Surrogate-model predictions

We ran surrogate HSE06 on Ta_Ga-Co_i in wurtzite GaN (space group P63mc) (remark: shallow levels aren't counted) and found that its E_CBM - E(4+/3+) is 2.61 eV. We ran ML-estimated r²SCAN on titanium hopping between interstitial positions in rutile O2Sn (+2 charge state) and found that its migration barrier is 1.14 eV.